Machine-learning estimates, not calculations

| compound | theory | remark | work of separation [J m-2] |
|---|---|---|---|
| TaSe₃(001) [P2₁/m]/TaTe₂(201̄) [C2/m] stack | estimated r²SCAN+rVV10 | - | 0.3 |
| Pt3Sn(111) on Nb2O5(110) (B-type pentoxide structure) | estimated r²SCAN+rVV10 | this method failed a lab check: a work of adhesion's change between two substrates | 0.9 |
| Pm-3m RuAl(100) on I4/mmm Cs2HgO2(110) | estimated r²SCAN+rVV10 | this method failed a lab check: work of separation | 1.6 |
| PrHg(110) [Pm3̄m]/TaRuSb(110) [F4̄3m] stack | estimated r²SCAN+rVV10 | this method failed a lab check: work of separation | 2.4 |
| Pm-3m LiTl(110) on P6/mmm NbAu2(10-10) | estimated r²SCAN+rVV10 | - | 2.6 |
| MoP(101̄0) [P6̄m2]/NaInSe₂(101̄1) [R3̄m] stack | estimated r²SCAN+rVV10 | this method failed a lab check: work of separation | 0.5 |
| P63/mmc Mg(0001) on P6/mmm NbB2(10-11) | estimated r²SCAN+rVV10 | - | 2.1 |
| K₂S₃(110) [Cmc2₁]/GaS(0001) [P6₃/mmc] stack | estimated r²SCAN+rVV10 | - | 0.2 |
| YAg(110) [Pm3̄m]/Ni₂B(110) [I4/mcm] stack | estimated r²SCAN+rVV10 | - | 3.8 |
| TaN(112̄0) [P6̄2m]/Te(101̄0) [P3₁21] stack | estimated r²SCAN+rVV10 | this method failed a lab check: work of separation | 0.4 |
| Hf₂Te(001) [C2/m]/ZrSi₂(010) [Cmcm] stack | estimated r²SCAN+rVV10 | - | 2.3 |
| FeCo(110) [Pm3̄m]/Zr₅Ge₃(0001) [P6₃/mcm] stack | estimated r²SCAN+rVV10 | - | 3.5 |